CsHgZnF6 in Imma / ML-r²SCAN / ΔE_f -2.15 eV per atom
NiAl(110) on LaInO3(100) (orthorhombic perovskite structure) / ML-r²SCAN+rVV10 with HSE06 band edges / n-type barrier height 1.23 eV
Au2BiF8 in C2/m / ML-r²SCAN+rVV10 (remark: without LO-TO splitting) / highest phonon wavenumber at q = 0 (without LO–TO splitting) 533 cm-1
HfSiS(001)/SrS2(100) contact / ML-r²SCAN+rVV10 with HSE06 band edges (remark: this method failed a lab check) / n-type barrier height 1.93 eV
Al0.5Si0.5O0.39N0.91/GaN gate stack / ML-r²SCAN with hybrid band edges (remark: a learned potential made the glass; this method failed a lab check) / conduction band offset (CBO, Al0.5Si0.5O0.39N0.91 relative to GaN) 2.14 eV
amorphous Ag3Se7 / ML-r²SCAN+rVV10 (remark: a learned potential made the glass) / Young's modulus (Y) 28.2 GPa
amorphous Hf27.6B6.9O65.5 / ML-r²SCAN+rVV10 (remark: a learned potential made the glass) / Young's modulus (Y) 136 GPa
Na2Mo2O7 (sodium dimolybdate) in C2/m, (10-2)-oriented surface / ML-PBEsol / E_vac − E_VBM 7.50 eV